* NpBr4F (I4/m), (112) surface, from the bulk band edges: ML-HSE06 VBM depth below vacuum 7.90 eV
* Li2PdH3 (Immm): ML-PBEsol estimated bandgap 0.00 eV
* Zr5Al3P (P63/mcm): ML-r2SCAN (remark: without LO-TO splitting) maximum zone-center phonon frequency (no LO-TO splitting) 436 1/cm
* MnN2Br2 (C2/m), T = 300 K: ML-r2SCAN lattice thermal conductivity κ_pure of isotopically pure material 2.04 W/(m·K)
* Ni3Ge (Cmcm): ML-r2SCAN plasma energy 4.47 eV
* SrMgIrZn2 (P4/mmm): ML-r2SCAN G 28.7 GPa
* In0.3125Ga0.6875As–AlAs0.75Sb0.25 heterointerface, pseudomorphic on GaP(001): ML-HSE06 with spin–orbit coupling (remark: this method failed a lab check) conduction band discontinuity ΔE_c (positive if higher in the second layer) -0.18 eV
* RhAl4Ge (I41/amd): ML-r2SCAN ΔH_f -0.45 eV atom⁻¹
* Cr3Sn2W5O26 (C2/c): ML-r2SCAN static dielectric constant ε_0 10.8
* gallium (Ga) (I41/amd), isolated Au solute atom: ML-r2SCAN solution enthalpy referenced to the pure solute element -0.03 eV
* Ba2Bi3 (Pnna), (101) surface: ML-r2SCAN E_surf 0.39 J/m^2
* SnSiSe4 (I-4), Se on Si's site: ML-HSE06 (remark: further charges may be stable) E(1+/0) - E_VBM 0.70 eV
* Hg0.5625Cd0.4375Te–InSb heterointerface, pseudomorphic on CdTe(001): ML-HSE06 with spin–orbit coupling (remark: this method failed a lab check) conduction band discontinuity ΔE_c (positive if higher in the second layer) 0.14 eV
* silicon disulfide (SiS2) (I-42d), hydrogen interstitial (H_i): an ML model of the study of a defect (r2SCAN, against HSE06's band edges) (remark: further charges may be stable) formation energy of the defect with the Fermi level at mid-gap, under growth conditions that favour it 1.68 eV
* BaAg6Sn2 (P4/mmm): ML-r2SCAN+rVV10, from the Fermi surface mean free-carrier plasma frequency ω_pl 4.93 eV
* cubic Li2Se(111)/tetragonal Cu2HgSiTe4(110) stack: ML-r2SCAN+rVV10 with HSE06 band edges valence band discontinuity ΔE_v (positive if higher in the film) -0.71 eV